Estimates, from a fitted model

Columns: ML-estimated α_L [10⁻⁶ K⁻¹]; ML-estimated thermal conductivity [W/(cm K)]
HoPt2SiAs is 10.9 0.123
Te3Ge2 is 17.0 0.0329
SrGa4PbSe9 is 11.4 0.0053
Mg5K2As4 is 20.1 0.0331
O4Sr2Zr (Pbam, no. 55) is 10.2 0.0288
Co2GeS4 (R-3) is 12.3 0.0282
RhSi2 is 8.7 0.421
ZnCuP is 15.4 0.0290
Ni3Nb5O is 9.4 0.086
Rb3YP2O8 is 19.7 0.0150
Ga4Si3O12 is 4.9 0.068
KBrO2 is 40.8 0.0153
Hg2Ca2BrF9 is 22.8 0.0081
TiMgHfC is 8.1 0.276
Ho0.25Er0.75 is 11.2 0.093
Si6GeTe10 is 16.3 0.0135